Task: estimate the ML model of a dielectric-dependent hybrid with spin–orbit coupling result for the β-AlGaO₃–β-(In₀.₁₂₅Ga₀.₈₇₅)₂O₃ heterointerface on β-Al₀.₅Ga₁.₅O₃(−201) (remark: this method failed a lab check).
Answer: VBO (β-AlGaO₃ relative to β-In₀.₂₅Ga₁.₇₅O₃) -0.36 eV